Machine-learning estimates, not calculations

Formula & Method & Remark & Ideal work of separation [J/m^2] \\
\hline
Immm V3B4(001) on I4/mmm Pt2Si(101) & ML-r²SCAN+rVV10 & - & 3.94 \\
Pm-3m HoTl(100) on Fm-3m LiF(100) & ML-r²SCAN+rVV10 & this method failed a lab check: work of separation & 0.6 \\